Surrogate-model predictions for real and hypothetical materials

amorphous Bi0.38As0.34S0.28 by ML-r2SCAN with HSE06's shift (remark: a learned potential made the glass; this method failed a lab check) → estimated Tauc optical gap 0.86 eV
amorphous Al77Zr20Ti3 oxide by ML-r2SCAN with HSE06's shift (remark: a learned potential made the glass; this method failed a lab check) → estimated Tauc optical gap 4.75 eV
amorphous Si66Ni34 oxynitride with 47% N by ML-r2SCAN with HSE06's shift (remark: a learned potential made the glass; this method failed a lab check) → estimated Tauc optical gap 3.88 eV
amorphous Ge38Sb10Se52 by ML-r2SCAN with HSE06's shift (remark: a learned potential made the glass; this method failed a lab check) → estimated Tauc optical gap 0.95 eV